Within ML-r2SCAN, SrY2Zr6N9 (R-3m) is found to have a B_0 of 217 GPa.
PbCd2(PO4)2 (No. 14) was studied in ML-r2SCAN, where its B_0 equals 67 GPa.